Estimates for ideal, clean interfaces

At the surrogate r2SCAN+rVV10 level, I4/mmm TiGa3(112) on Pm-3n Nb3Te(110) shows a work of separation of 4.26 J/m².
At the surrogate r2SCAN+rVV10 level, Ccce AuSn4(010) on Fm-3m CrN(100) (remark: this method failed a lab check: work of separation) shows a work of separation of 0.9 J/m².
According to surrogate r2SCAN+rVV10, orthorhombic Ag$_3$Sn(001)/hcp Os(10$\bar{1}$1) has a work of separation of 3.52 J/m².
At the surrogate r2SCAN+rVV10 level, orthorhombic BaMgF$_4$(010)/tetragonal CuGaSe$_2$(101) shows a work of separation of 0.27 J/m².
At the surrogate r2SCAN+rVV10 level, orthorhombic CaAg(010)/cubic Co$_2$MnSi(211) shows a work of separation of 2.49 J/m².
At the surrogate r2SCAN+rVV10 level, MnP-type PdSi(011) with a Hf(0001) overlayer (remark: this method has passed no lab check, and failed one on pairs that react) shows a work of separation of 3.72 J/m².
According to surrogate r2SCAN+rVV10, orthorhombic ZrPtGe(001)/hexagonal Be(0001) has a work of separation of 3.21 J/m².
At the surrogate r2SCAN+rVV10 level, orthorhombic YGe(111)/tetragonal Pd$_4$S(110) shows a work of separation of 3.29 J/m².